Surrogate-model predictions

compound, space group, case, theory, remark, result
α-Al2O3, R-3c, nearest-neighbour configuration of C substituting for O and the Cd-on-Al substitution, surrogate HSE06, shallow levels aren't counted, charge transition level (-2/-3) below the conduction band minimum 2.8 eV
monoclinic ZrO2, -, Be on Zr's site next to interstitial Fe, estimated HSE06, shallow levels aren't counted, CBM-referenced depth of ε(0/-1) 2.18 eV
"Hf0.5Zr0.5O2 in hafnia's polar orthorhombic form, with Hf and Zr in alternate (001) planes", -, nearest-neighbour pair of Al occupying one Hf site and the Hf-on-O substitution, estimated HSE06, shallow levels aren't counted, energy of the +3/+1 transition below the conduction band bottom 2 eV
diamond cubic Si, Fd-3m, first-neighbour pair formed by a single P atom replacing Si and interstitial Cr, ML-predicted HSE06, shallow levels aren't counted, E_C − ε(+1/0) 0.03 eV